# Approximate values from a learned model for materials that may not exist (not calculations)

Y$_2$ScIn$_2$MoF$_{14}$ [Cm, monoclinic], V$_\text{In}$ center
functional: ML-HSE06 hybrid DFT
remark: further charges may be stable
E(+1/0) - E$_{VBM}$: 0.9 eV

K$_5$Mo$_4$SbO$_{16}$ [P-1, triclinic], Te$_\text{Sb}$ center
functional: ML-HSE06 hybrid DFT
remark: further charges may be stable
E(+1/0) - E$_{VBM}$: 3.1 eV

CaSi$_2$O$_5$ (100) [C2/c, monoclinic], from the bulk band edges
functional: ML-r2SCAN meta-GGA
valence band maximum below the vacuum level: 7.0 eV

Pt(001) in contact with GeO$_2$(101) (rutile structure)
functional: ML-r2SCAN+rVV10
remark: this method failed a lab check
reversible work per unit area to separate the interface into two free surfaces: 1.6 J m⁻²